A fitted model's guesses for real and hypothetical materials (not calculations).

titanium(IV) carbonate (space group P-3); ML-DFT-r2SCAN; hole eff. mass 3.5 m_0
junction between β-(AlxGa1−x)2O3 (x = 0.75) and β-(AlxGa1−x)2O3 (x = 0.625), strained to β-AlGaO3 (−201); an ML model of a dielectric-dependent hybrid + spin-orbit coupling (remark: this method failed a lab check); electron barrier from β-Al1.5Ga0.5O3 into β-Al1.25Ga0.75O3 -0.19 eV
palladium(II) metaarsenate(210) (space group Pmna), from the bulk band edges; ML-DFT-HSE06; ionisation energy 8.61 eV
trigonal Ta2C(10-10) on cubic ZrO2(110); ML-r2SCAN+rVV10 with HSE06 band edges (remark: this method failed a lab check); n-SBH 0.82 eV
Al6V4Zn5F25 (space group Pna21); ML-r2SCAN+U (remark: without LO-TO splitting); top zone-centre optical mode 643 cm^-1
Sc2Y2Al3Ni3Ru2 (space group P-6m2); ML-DFT-r2SCAN; predicted electronic band gap 0.00 eV
BiMo2Se4Br2F (space group P1); ML-DFT-r2SCAN; incompressibility 20.6 GPa
TiN(001) on K-terminated KMgF3(001) (cubic perovskite type); ML-r2SCAN+rVV10 (remark: this method failed a lab check); separation work 0.31 J/m2
KSr9Nb3FeAg3O20 (space group P-1); ML-DFT-r2SCAN; formation energy -2.61 eV/atom
amorphous S-Ge-Ga-Se (26 at.% Ge, 15 at.% Ga and 11 at.% Se, balance S); an ML model of a learned potential; mass per unit volume 3.54 g/cm³
Ba3Nb2O8(21-31) (space group R-3m), from the bulk band edges; ML-DFT-r2SCAN; ionisation energy 5.70 eV
In2AlTe3(31-2) (space group C2/m); ML-r2SCAN+rVV10; ionisation energy 5.22 eV
magnesium titanium trioxide (space group R3c), substitutional nitrogen impurity at the oxygen site (N_O); ML-r2SCAN with HSE06 band edges (remark: further charges may be stable); ε(-1/0) − Ev 2.20 eV
amorphous Ti25.7Lu11.5O50.8N11.9; ML-r2SCAN+rVV10 (remark: a learned potential made the glass); density (d) 5.87 g/cm³
SrZnBeO3 (space group C2/m); ML-DFT-r2SCAN; hole eff. mass 2.01 m_0
Mo(110) on MgTiO3(0001) (ilmenite structure); ML-r2SCAN+rVV10 with HSE06 band edges; n-SBH 0.64 eV
Rb2CdHgCl6 (space group I4/mmm); ML-r2SCAN+rVV10; formation energy -1.60 eV/atom
ordered Ta0.25Nb0.75Sn (space group P4/mmm); ML-DFT-r2SCAN; incompressibility 137 GPa
Co2W3P6TeO24 (space group P1); ML-r2SCAN+U; incompressibility 83 GPa
junction between In0.4375Al0.5625As0.4375P0.5625 and AlP, strained to GaP (001); ML-HSE06 + spin-orbit coupling (remark: this method failed a lab check); electron barrier from In0.4375Al0.5625As0.4375P0.5625 into AlP -0.13 eV
MnAl5Ni8As3 (space group C2/m); ML-DFT-r2SCAN; plasma energy ħω_p 3.27 eV
CaRhIr2B2(100) (space group Cmmm); ML-DFT-r2SCAN; γ_surf 2.09 J/m2
ScAlPd4Zn2 (space group R-3m); ML-DFT-r2SCAN; incompressibility 146 GPa
GaAs0.375Sb0.625/InAs0.125P0.875 on InAs(001); ML-HSE06 + spin-orbit coupling (remark: this method failed a lab check); electron barrier from GaAs0.375Sb0.625 into InAs0.125P0.875 -0.10 eV